Estimated by a model fitted to DFT

{"compound": "4H-SiC", "system": "substitutional Ge on the Si sublattice next to a Co_i interstitial", "method": "ML-HSE06", "binding energy associated with Ge_Si(0) + Co_i(+1) → Ge_Si–Co_i(+1) [eV]": -0.02}